Learned estimates of DFT results for real and hypothetical materials:

We ran ML-r2SCAN meta-GGA on LaAu3Zn5 (P4/nmm) and found that its net spin moment is 0.000 μ_B/atom.
We ran ML-r2SCAN meta-GGA on BaBiPd4Ge2Si2 (P4/mmm) and found that its net spin moment is 0.000 μ_B/atom.